Surrogate-model predictions

Crystal, Method, Interfacial work of separation [J/m²]
P6322 Ni3N(0001) on Im-3m W(111), ML-predicted r2SCAN+rVV10, 5
hexagonal zirconium (0001) on a D022 NbGa3 (112) substrate, ML-predicted r2SCAN+rVV10, 3.5
orthorhombic palladium monogermanide (111) on a hexagonal Pm (0001) substrate, ML-predicted r2SCAN+rVV10, 3.2
rhombohedral titanium(III) oxide (0001) on a tetragonal TiGa3 (001) substrate, ML-predicted r2SCAN+rVV10, 2